None of the values below was calculated or measured; each is a machine-learned estimate of what the named method would yield. Some random noise has been added.

Within ML-predicted r2SCAN, the energy of segregation (dopant at the optimal interface site minus dopant in the semiconductor) for the VGe₂/Si(111) heterointerface hosting the Ni interstitial (remark: an idealized interface) comes to about -1.67 eV.
Going by ML-predicted r2SCAN, the dopant segregation energy (positive if the dopant prefers the semiconductor interior to every interface site) for B at an interstitial site sitting between the ScGe film and the Si(001) surface (remark: an idealized interface) should be -4.10 eV.
We report the ML-predicted r2SCAN segregation energy (best interface site versus semiconductor bulk, negative values favour pile-up) for substitutional S on the Si site at the Si(111) face beneath a layer of HfNi₂Si₂ (remark: an idealized interface) as -2.51 eV.
In the case of O at an interstitial site sitting between the Fe (bcc) film and the Ge(110) surface (remark: an idealized interface), the solute segregation energy (energy with the dopant at its preferred interface site less that with it in the semiconductor) from ML-predicted r2SCAN is -0.23 eV.
The interface segregation energy (referenced to the dopant inside the semiconductor, negative if the best interface site attracts it) for a substitutional Ge atom at the buried interface of BaGe-covered Si(111) (remark: an idealized interface), according to ML-predicted r2SCAN, is -0.2 eV.
The ML-predicted r2SCAN prediction for the interfacial dopant segregation energy of one Sc atom in an interstitial position at the interface that Si(111) forms with Nb₃In (remark: an idealized interface) is about -2.2 eV.
